crystal & symmetry & system & theory & remark & (0/−) thermodynamic transition level above the valence band edge [eV] \\
\hline
Ba3(AlO3)P & P63/mmc & N on P's site & ML-r²SCAN with HSE06 band edges & further charges may be stable & 1.9 \\
BiFe$_2$K$_3$Se$_4$S$_4$ & Pnma & $\mathrm{V_{Se}}$ center & ML-HSE & further charges may be stable & 1.6 \\
TiGeO4 & F-43m & O vacancy & ML-DD-RSH-CAM & further charges may be stable & 7.2 \\
AgIn3P2Se2 & P-4m2 & Sb on Se's site & ML-HSE & further charges may be stable & 0.8 \\
CuGa2O4 & Fd-3m & interstitial O & ML-r²SCAN with HSE06 band edges & further charges may be stable & 2.2 \\
NiRb$_2$As$_2$ & Cmcm & $\mathrm{V_{As}}$ center & ML-DD-RSH-CAM & further charges may be stable & 1.6 \\
Au2SeS4 & P21/m & Mg on Au's site & ML-r²SCAN with HSE06 band edges & further charges may be stable & 0.3 \\
RhAgO$_2$ & R-3m & $\mathrm{Rh_{Ag}}$ center & ML-DD-RSH-CAM & further charges may be stable & 1.9 \\
SiTiO$_4$ & P2/c & $\mathrm{V_{Si}}$ center & ML-r²SCAN with HSE06 band edges & further charges may be stable & 1.5 \\
AlCdSbTe & R3m & $\mathrm{Mg_{Al}}$ center & ML-HSE & further charges may be stable & 0.0 \\
CdAg$_2$SiS$_4$ & I-4 & $\mathrm{P_{Si}}$ center & ML-HSE & further charges may be stable & 2.2 \\
ScMg$_3$N$_3$ & Pnma & $\mathrm{Mn_{Sc}}$ center & ML-r²SCAN with HSE06 band edges & further charges may be stable & 2.0 \\